PdCoO₂(011̄2) [R3̄m] grown on Si(110) [Fd3̄m] / ML-r2SCAN+rVV10 (remark: this method failed a lab check) / work of separation per unit area: 2.44 J/m2
As₂Se₃(010) [P2₁/c] grown on Mo₅Si₃(110) [I4/mcm] / ML-r2SCAN+rVV10 (remark: this method failed a lab check) / work of separation per unit area: 2.22 J/m2